compound; functional; remark; result
a-Ge14As18Sb31Te15S22; ML-r²SCAN+D3; a learned potential made the glass; predicted band gap E_g excluding band-tail states 1.2 eV
a-Ge22Si17Se35S26; ML-r²SCAN+D3; a learned potential made the glass; predicted band gap E_g excluding band-tail states 2.1 eV
amorphous Si57Te43; ML-HSE06; a learned potential made the glass; predicted band gap E_g excluding band-tail states 1.7 eV
amorphous 63TeO2·26Al2O3·11Ta2O5; ML-HSE06; a learned potential made the glass; predicted E_gap (incl. tail states) 3.9 eV
amorphous 74.5SiO2·23.5SrO·2Y2O3; ML-r2SCAN; a learned potential made the glass; predicted E_gap (incl. tail states) 4.4 eV
amorphous 42.9La2O3·42.9SrO·14.3SiO2; ML-r2SCAN; a learned potential made the glass; predicted E_gap (incl. tail states) 3.6 eV
a-Ga29Si12Se59; ML-HSE06; a learned potential made the glass; predicted band gap E_g excluding band-tail states 2.6 eV
a-La0.5Si0.31Y0.19O1.163N0.328; ML-HSE06; a learned potential made the glass; predicted E_gap (incl. tail states) 4.1 eV
a-Mg0.7Si0.24La0.06O1.004N0.177; ML-HSE06; a learned potential made the glass; predicted E_gap (incl. tail states) 4.0 eV
a-Si0.67Ta0.33O1.74N0.283; ML-r2SCAN; a learned potential made the glass; predicted E_gap (incl. tail states) 2.8 eV
a-Ge47As53; ML-r²SCAN+D3; a learned potential made the glass; predicted band gap E_g excluding band-tail states 1.3 eV
amorphous 58SiO2·23.5La2O3·18.5TiO2; ML-HSE06; a learned potential made the glass; predicted E_gap (incl. tail states) 4.9 eV
a-Si0.65Ti0.2Al0.15O1.757N0.112; ML-r2SCAN; a learned potential made the glass; predicted E_gap (incl. tail states) 2.7 eV
amorphous 77.3SiO2·13.5La2O3·9.2Sc2O3; ML-r2SCAN; a learned potential made the glass; predicted E_gap (incl. tail states) 4.5 eV
amorphous 68.1Al2O3·16.8SrO·15.1SiO2; ML-r2SCAN; a learned potential made the glass; predicted E_gap (incl. tail states) 4.1 eV
a-Y0.56Si0.4Ti0.04O1.086N0.422; ML-HSE06; a learned potential made the glass; predicted E_gap (incl. tail states) 3.9 eV